{"formula": "MgFe2W2O8Cl2", "sg": "C2/m", "xc": "ML-HSE", "predicted band gap [eV]": 3.10}
{"formula": "CrNi6Ga", "sg": "P4/mmm", "xc": "ML-r²SCAN", "predicted band gap [eV]": 0.00}
{"formula": "BiOI (001) on top of cubic CdS (100)", "xc": "ML-r²SCAN+rVV10 with HSE06 band edges", "valence-band offset (BiOI minus CdS) [eV]": -1.18}
{"formula": "C5H13FBr2O2", "sg": "P21", "xc": "ML-r²SCAN+rVV10", "bulk modulus B [GPa]": 11.1}
{"formula": "ordered ZnTe0.25S0.75", "sg": "I-42m", "case": "neutral sulfur vacancy, S-rich limit", "xc": "ML-r²SCAN+rVV10", "ΔEf [eV]": 3.95}
{"formula": "AgCuCdSiS4", "sg": "I-4", "xc": "ML-r²SCAN+rVV10", "ΔEf [eV atom⁻¹]": -0.60}
{"formula": "Mg2GaSbN4", "sg": "Pmn21", "case": "Cr on Ga's site", "xc": "an ML model of the study of a defect (r²SCAN, against HSE06's band edges)", "remark": "further charges may be stable", "E_f(defect) at EF = (EV + EC)/2 for the most favorable chemical potentials [eV]": 0.85}
{"formula": "YBiO2S", "sg": "P3m1", "case": "neutral sulfur vacancy, S-rich limit", "xc": "ML-r²SCAN", "ΔEf [eV]": 3.25}